Values estimated by a neural network for real and hypothetical materials.

compound, method, remark, work of separation [J/m²]
"rhombohedral Ti2O3(0001)/6H SiC(0001)A interface, fit 2", ML-r²SCAN+rVV10, this method failed a lab check, 3.45
zinc-blende ZnTe(110)/α-MoB(001) interface, ML-r²SCAN+rVV10, this method failed a lab check, 1.22